Estimates for ideal, clean interfaces

compound, method, remark, work of separation [J/m^2]
orthorhombic strontium stannate (010) covered by tetragonal NbRu(110), estimated r2SCAN+rVV10, this method failed a lab check: work of separation, 3.34
I4/m Hf5Te4(110) on I-42d AgInTe2(110), estimated r2SCAN+rVV10, this method failed a lab check: work of separation, 0.7
monoclinic zirconium tritelluride (001) covered by hexagonal Hf₅Ge₃(10-11), estimated r2SCAN+rVV10, -, 1.98
cubic barium stannate (100) covered by monoclinic titanium monoxide (20-1), estimated r2SCAN+rVV10, this method failed a lab check: work of separation, 3.19
monoclinic Ga₄GeO₈(20-1) covered by rhombohedral zinc metatitanate (0001), estimated r2SCAN+rVV10, -, 0.53
cubic dysprosium dihydride (110) covered by orthorhombic scandium monogermanide (111), estimated r2SCAN+rVV10, -, 1.44
orthorhombic calcium bromide (100) covered by cubic lead(100), estimated r2SCAN+rVV10, this method failed a lab check: work of separation, 0.23
rhombohedral diyttrium carbide (10-14) covered by trigonal Sb₂Te(0001), estimated r2SCAN+rVV10, -, 2
monoclinic Pd₇Se₂(100) covered by hexagonal zirconium diboride (0001), estimated r2SCAN+rVV10, -, 4.27
tetragonal hafnium oxide (100) covered by cubic iron(110), estimated r2SCAN+rVV10, this method failed a lab check: work of separation, 1.57
I4/mcm Hf2Ge(101) on I4/mmm Cs2HgO2(001), estimated r2SCAN+rVV10, this method failed a lab check: work of separation, 1.62
cubic ytterbium(110) covered by cubic YPt₂(110), estimated r2SCAN+rVV10, -, 2.91
cubic ErMg(110) covered by hexagonal osmium(10-11), estimated r2SCAN+rVV10, -, 4.18
cubic sodium oxide (111) covered by cubic gold(110), estimated r2SCAN+rVV10, this method failed a lab check: work of separation, 0.79
rhombohedral SrNiF₆(11-20) covered by tetragonal magnesium fluoride (100), estimated r2SCAN+rVV10, -, 0.43
tetragonal AlInAs₂(001) [zincblende (100)] covered by cubic platinum(100), estimated r2SCAN+rVV10, this method failed a lab check: work of separation, 2.45
tetragonal MnIr(112) covered by tetragonal NbPd₃(001), estimated r2SCAN+rVV10, -, 4.41
titanium dioxide (100) [P4₂/mnm] covered by tetragonal AgYTe₂(101), estimated r2SCAN+rVV10, -, 0.71
hexagonal erbium(0001) covered by trigonal ditantalum nitride (11-2-1), estimated r2SCAN+rVV10, -, 3.5
cubic aluminum antimonide (100) covered by hexagonal technetium(10-10), estimated r2SCAN+rVV10, this method failed a lab check: work of separation, 2.98
Pm-3m MgPd(111) on I4/mmm WSi2(001), estimated r2SCAN+rVV10, -, 3.4
sodium fluoride (110) with a CuZn(110) overlayer, estimated r2SCAN+rVV10, this method failed a lab check: a work of adhesion's change between two substrates, 0.56
I-4 Ni3P(110) on Im-3m Li(110), estimated r2SCAN+rVV10, -, 2.27
orthorhombic yttrium monosilicide (010) covered by cubic YAg(111), estimated r2SCAN+rVV10, -, 2.01